Machine-learning estimates, not calculations

Calculations on Sc occupying one Ga site paired with one Mn atom in an interstitial position at nearest-neighbour distance in zinc-blende GaAs with surrogate HSE06 (remark: shallow levels aren't counted) yield a transition level below conduction band (+1/0) of 0.46 eV.
Calculations on the nearest-neighbour configuration of K at a site normally held by C and the Na interstitial in 4H-SiC with ML-estimated HSE06 (remark: shallow levels aren't counted) yield a ε(0/-1) above the valence band maximum of 1.71 eV.
With estimated HSE06, we obtain for calcium in place of one gallium atom paired with substitutional scandium on the gallium sublattice in β-Ga2O3 (remark: shallow levels aren't counted) a distance of the +1/0 level below the conduction band of 3.68 eV.
With ML-predicted HSE06, we obtain for Na on Al's site next to a vacancy of O in α-Al2O3 a complex binding energy, Na_Al(-1) + v_O(+2) → Na_Al–v_O(+1) of 2.4 eV.
Calculations on the N_O-Fe_i complex in monoclinic HfO2 with estimated HSE06 (remark: shallow levels aren't counted) yield a transition level above valence band (+5/+3) of 0.76 eV.
With surrogate HSE06, we obtain for an extra, interstitial K atom beside a Fe atom occupying an Al site in w-AlN a binding energy (positive if they attract) (Fe_Al(-1) + K_i(+1) + e⁻ → Fe_Al–K_i(-1)) of 1.09 eV.
Calculations on C migration by the vacancy mechanism in ZnSe (F-43m) (zinc-blende, on Zn's site, paired with a vacancy of Zn, charge 0) with ML-predicted HSE06 yield a kinetic barrier to long-range diffusion of 2.32 eV.
With surrogate HSE06, we obtain for the Li_W substitutional defect in the first coordination shell of Ga on the W sublattice in tungstenite (WS2) (P63/mmc) a binding energy (positive if they attract) (between neutral defects) of 1.08 eV.
Calculations on Ta on Si's site next to a vacancy of Hf in hafnon, HfSiO4 with estimated HSE06 yield a binding energy (positive if they attract) (Ta_Si(+1) + v_Hf(0) → Ta_Si–v_Hf(+1)) of 1.15 eV.
With ML-predicted r2SCAN, we obtain for substitutional Ni on the Ga sublattice diffusing with a Ga vacancy in charge state -2 in zinc-blende GaP a kinetic barrier to long-range diffusion of 2.1 eV.
Calculations on a complex of Re replacing a Hf atom and a Na atom at an interstitial site in Hf0.5Zr0.5O2 in hafnia's polar orthorhombic form, with Hf and Zr in alternate (001) planes with estimated HSE06 (remark: shallow levels aren't counted) yield a ε(+3/+2) − E_V of 2.54 eV.
Calculations on Ti on Zn's site next to interstitial F in crystalline InGaZnO4, with Ga and Zn ordered in rows with ML-estimated HSE06 (remark: shallow levels aren't counted) yield a transition level above valence band (+2/+1) of 0.16 eV.
Calculations on the first-neighbour pair formed by a single Fe atom replacing Mo and P at a site normally held by S in molybdenite (MoS2) (P63/mmc) with ML-HSE06 (remark: shallow levels aren't counted) yield a 0/-1 level, VBM-referenced of 0.17 eV.
Calculations on interstitial F paired with a K atom at an interstitial site in α-quartz SiO2 (P3221) with estimated HSE06 yield a binding energy of the +1 complex of 0.4 eV.
Calculations on Ba on Sn's site next to Nb on Sn's site in rutile SnO2 with ML-estimated HSE06 (remark: shallow levels aren't counted) yield a E(+1/0) − E_VBM of 0.69 eV.
Calculations on substitutional antimony on the zirconium sublattice paired with a Te_O substitution in monoclinic ZrO2 (P21/c) with estimated HSE06 yield a fixed-charge binding energy (q = -1) of 0.62 eV.
With ML-estimated HSE06, we obtain for the nearest-neighbour configuration of the W_Be substitutional defect and the O_i defect in bromellite (BeO) (remark: shallow levels aren't counted) an energy of the -2/-3 transition below the conduction band bottom of 0.79 eV.
Calculations on a complex of substitutional Ge on the Si site and a single Mn interstitial at nearest-neighbour separation in diamond cubic Si with ML-estimated HSE06 yield a pair binding energy at total charge +2 of -0.01 eV.
Calculations on the +3 state of interstitial Ga atoms in zircon, ZrSiO4 with ML-predicted r2SCAN yield a rate-limiting migration barrier of 0.3 eV.
With surrogate HSE06, we obtain for a complex of Ge at a B site and interstitial Na in h-BN (P63/mmc) (remark: shallow levels aren't counted) a ε(+2/+1) above the valence band maximum of 2.05 eV.
Calculations on the S interstitial [-2] in bixbyite Sc2O3 with ML-HSE06 yield an energy barrier for diffusion (excluding formation) of 1.83 eV.
Calculations on Si on interstitial sites, q = 0 in Cu2O (Pn-3m) (cuprite) with ML-r2SCAN yield a diffusion barrier of 0.66 eV.
With estimated r2SCAN, we obtain for C migration by the vacancy mechanism in Ni (Fm-3m) (fcc, on Ni's site, paired with a vacancy of Ni) a kinetic barrier to long-range diffusion of 1.17 eV.
Calculations on the Be-on-Ti substitution with Mg occupying one Ti site as its nearest neighbour in antiferrodistortive SrTiO3 with ML-estimated HSE06 (remark: shallow levels aren't counted) yield a 0/-2 thermodynamic level (from VBM) of 0.93 eV.
Calculations on vacancy-mediated Be_Mo (V_Mo partner) in Mo (bcc) with surrogate r2SCAN yield a long-range migration barrier of 1.3 eV.
Calculations on interstitial W atoms in the 0 charge state in zinc-blende InP with surrogate r2SCAN yield a long-range migration barrier of 1.15 eV.
Calculations on a complex of the vanadium interstitial and the C interstitial in A-lanthanum oxide with ML-hybrid DFT (HSE06) (remark: shallow levels aren't counted) yield a double acceptor level (-/2-) above Ev of 4.64 eV.
With estimated HSE06, we obtain for Cu substituting for La with the Na-on-Al substitution as its nearest neighbour in rhombohedral LaAlO3 (R-3c) (remark: shallow levels aren't counted) a ε(-2/-3) referenced to the valence band edge of 1.65 eV.
With surrogate HSE06, we obtain for Ag on Zn's site next to Ta on Zn's site in sphalerite (ZnS) a binding energy when E_F lies at mid-gap of 0.51 eV.
Calculations on Sr occupying one Ga site next to Sr substituting for Ga in hexagonal GaN with surrogate HSE06 yield a binding energy (Fermi level at mid-gap) of -0.41 eV.
Calculations on the nearest-neighbour configuration of F on the C sublattice and B occupying one C site in C (Fd-3m) with ML-HSE06 yield a fixed-charge binding energy (q = -1) of 1.95 eV.
Calculations on the 1NN complex of one B atom in place of a host Mg atom with La at a site normally held by Mg in rock-salt MgO with surrogate HSE06 yield a complex binding energy for total charge 0 of 1.2 eV.